Formula & Space group & System & Theory & Remark & Result \\
\hline
sodium tantalate/BiAlO$_3$ heterojunction, coherently strained to (001)-oriented CaHfO$_3$ & - & - & an ML model of a dielectric-dependent hybrid+SOC & this method failed a lab check & hole barrier from the first layer into the second -0.65 eV \\
ordered Cs$_{0.75}$Na$_{0.25}$H$_2$ & I-42m & - & ML-r2SCAN meta-GGA & - & formation energy -0.20 eV per atom \\
zirconium & P6$_3$/mmc & Ru as a dilute alloying solute & ML-r2SCAN meta-GGA & - & heat of solution from its element 0.43 eV \\
Fm-3m Co$_2$FeSi(110)/I-42d copper aluminum diselenide (110) interface & - & - & ML-r2SCAN+rVV10 & this method failed a lab check & work of separation 1.64 J/m² \\
Cr$_2$O$_4$Pr & I4$_1$/a & - & ML-r2SCAN meta-GGA & without LO-TO splitting & highest zone-center phonon frequency 643 cm⁻¹ \\
CoLi$_2$O$_3$(001) & C2/m & from the bulk band edges & ML-r2SCAN meta-GGA & - & ionization potential 3.56 eV \\
BaNbV2O8 & Pccm & O migration by the vacancy mechanism, path: the easiest & ML-r2SCAN+U on a learned potential's paths & - & migration barrier 0.62 eV \\
Ge$_2$Ho$_3$Ni$_6$(111) & Im-3m & - & ML-r2SCAN meta-GGA & - & adsorption energy of NH3 by r2SCAN -1.15 eV \\
Fe2MoIn & Fm-3m & (111) surface & ML-r2SCAN meta-GGA & - & surface energy 1.91 J/m² \\
antimony & C2/m & Mo as a dilute alloying solute & ML-r2SCAN+rVV10 & - & heat of solution from its element 1.94 eV \\
As2O3 & P-1 & O on As's site, in the growth that favours it most & ML-r2SCAN+rVV10 with HSE06 band edges & further charges may be stable & formation energy with Fermi level in mid gap 2.37 eV \\
CLa$_2$O$_7$Si & P-1 & - & ML-r2SCANh & - & formation energy -3.13 eV per atom \\
FrNiO$_4$P & R-3 & - & ML-r2SCAN+U & - & predicted band gap 4.02 eV \\
CaO$_6$WZn$_2$ & R3 & - & ML-HSE06 hybrid DFT & - & electronic permittivity 4.19 \\
phosphorus & Cmce & Cr as a dilute alloying solute & ML-r2SCAN+rVV10 & - & heat of solution from its element 0.57 eV \\
Hf$_{0.34}$Zr$_{0.34}$La$_{0.32}$O$_x$ glass & - & - & ML-r2SCAN meta-GGA & a learned potential made the glass & static dielectric constant 22.8 \\